Estimates from a network trained on simulations for materials that may not exist

ML-DFT-HSE06 predicts that the C8Cl8Br2CoN2O2 (310) surface (C2/c) (from the bulk band edges) has an E_vac − E_VBM of 6.91 eV. ML-DFT-r2SCAN predicts that the (100) surface of MgGeP2 (I-42d) (from the bulk band edges) has an E_vac − E_VBM of 5.55 eV. ML-DFT-r2SCAN predicts that the TiBO3 (11-20) surface (R-3c) (from the bulk band edges) has an E_vac − E_VBM of 4.60 eV. ML-r2SCAN+rVV10 gives the (11-20) surface of MgHgO2 (R3m) (from the bulk band edges) an E_vac − E_VBM of 5.71 eV. ML-DFT-HSE06 gives the Cu4PbP10 (12-32) surface (R3m) (from the bulk band edges) an E_vac − E_VBM of 5.40 eV. ML-r2SCAN+rVV10 predicts that the CdZnTeS (100) surface (Cc) (from the bulk band edges) has an E_vac − E_VBM of 5.59 eV. ML-DFT-r2SCAN gives the EuBi2O4Cl (114) surface (P4/mmm) (from the bulk band edges) an E_vac − E_VBM of 5.65 eV. ML-r2SCAN+U predicts that the Ca2NiUO6 (010) surface (P21/c) (from the bulk band edges) has an E_vac − E_VBM of 6.20 eV.